| formula | symmetry | functional | remark | result |
|---|---|---|---|---|
| Pb3Rb2I8 | R-3m | ML-r2SCAN | - | shear modulus of elasticity 4.38 GPa |
| Ta3Hf(111) slab | Fm-3m | ML-r2SCAN | - | specific surface energy 2.47 J m⁻² |
| C4H12F10N2Zr2 | P21/c | ML-r²SCAN+rVV10 | - | average electron effective mass 22.7 mₑ |
| HfGaHg2 | I-42d | ML-r²SCAN+rVV10 | - | estimated band gap 0.00 eV |
| Ga2ZnRu2 | P4/mbm | ML-r2SCAN | - | bare plasma frequency ω_pl 2.62 eV |
| film of Ni(111) on YAlO3(010) | - | ML-r²SCAN+rVV10 with HSE06 band edges | - | electron Schottky barrier 4.12 eV |
| K2MgWO2(PO4)2 | Cm | ML-r²SCAN+rVV10 | - | shear modulus of elasticity 35.4 GPa |
| BL Hf2FeCl10 | - | ML-r²SCAN+rVV10 | this method failed a lab check | work of separation 0.209 J m⁻² |
| Ag3K4Sb3Se12 | P213 | ML-r²SCAN+rVV10 | - | E_f -0.58 eV/atom |
| Ba(IO3)2 | C2/c | ML-r2SCAN | - | bulk modulus K 30.8 GPa |
| HfRh | P4/nmm | ML-r2SCAN | - | bulk resistivity at room temperature 19.1 μΩ-cm |
| Al16Gd3Si4SbTe12 | P21/c | ML-r2SCAN | - | E_f -0.54 eV/atom |